compound & space group & system & method & remark & result \\
\hline
NdNiAg₂BiSe₆ & P3m1, no. 156 & (0001) surface plane & ML-r2SCAN+rVV10 & - & surface energy per unit area 0.4 J m-2 \\
Sc2ZrRu2 & Cmmm & - & ML-DFT-r2SCAN & - & formation energy -0.5 eV atom⁻¹ \\
potassium calcium gallium telluride KCaGaTe₃ & Cmcm, no. 63 & - & ML-r2SCAN+rVV10 & - & estimated bandgap energy 0.7 eV \\
Sb2C3F16 & P21/c & - & ML-DFT-r2SCAN & - & estimated bandgap energy 5.8 eV \\
NaRb3Cd4Cl12 & Pm & (001) surface & ML-r2SCAN+rVV10 & - & surface energy per unit area 0.3 J m-2 \\
lithium lanthanum hydride Li₃LaH₈ & I4̄2m, no. 121 & - & ML-DFT-r2SCAN & - & formation energy -0.4 eV atom⁻¹ \\
KRbLiFeC₆N₆ & P4̄2₁m, no. 113 & - & ML-DFT-HSE06 & - & electronic dielectric constant 2.4 \\
SnO(001) covered by Pd(111) & - & - & ML-r2SCAN+rVV10 with HSE06 band edges & - & n-type barrier height -0.1 eV \\
amorphous Si31Sb20Se49 & - & - & ML-r2SCAN+D3 & a learned potential made the glass & estimated Eg excluding tail states 1.6 eV \\
Be₃SiB₂ & P4₂/nmc, no. 137 & (210) surface plane & ML-DFT-r2SCAN & - & surface energy per unit area 1.7 J m-2 \\
Mg2CdPo3 & Cc & at 300 K & ML-r2SCAN+rVV10 & - & lattice contribution to thermal conductivity in the isotopically pure limit 2.2 W/mK \\
a-Al₀.₃₅Sc₀.₃₁Si₀.₂₉La₀.₀₅O₀.₉₄₆N₀.₄₆₆ & - & - & ML-DFT-HSE06 & a learned potential made the glass & estimated E_gap (incl. tail states) 4.1 eV \\
cubic ScN(100) deposited on tetragonal Ba₄As₂O(101) & - & - & ML-r2SCAN+rVV10 with HSE06 band edges & - & valence-band edge of ScN above that of Ba₄As₂O -0.4 eV \\
a-(SiO₂)₀.₇₀₅(P₂O₅)₀.₁₃₆(MgO)₀.₁₅₉ & - & - & ML-DFT-r2SCAN & a learned potential made the glass & DC dielectric constant 4.5 \\
crystalline Ni3Tc on amorphous ZrO2 with 4.5 O/nm² between them & - & - & ML-DFT-r2SCAN & a learned potential made the glass & unrelaxed work of separation 2.6 J m-2 \\
MgZn₄Cd₄Te₅S₄ & P4̄3m, no. 215 & - & ML-r2SCANh & - & electronic dielectric constant 6.2 \\